Surrogate-model predictions

We ran ML-predicted HSE06 on a nearest-neighbor pair of a scandium atom occupying a silicon site and a Cu_C substitution in 4H-SiC (remark: shallow levels aren't counted) and found that its transition level above valence band (-2/-3) is 2.79 eV. We ran ML-HSE06 on N on the O site paired with P substituting for O in baddeleyite (ZrO2) and found that its complex binding energy with E_F at mid-gap is 2 eV. We ran ML-estimated HSE06 on La occupying one Si site paired with the Ni_i defect at nearest-neighbour distance in sinoite (Si2N2O) (remark: shallow levels aren't counted) and found that its ε(0/-1) measured down from the conduction band edge is 3.13 eV. When Si at an O site paired with a Sn_Al substitution in α-Al2O3 is calculated with estimated HSE06 (remark: shallow levels aren't counted), the location of ε(-1/-3) above the valence band edge is 6.89 eV.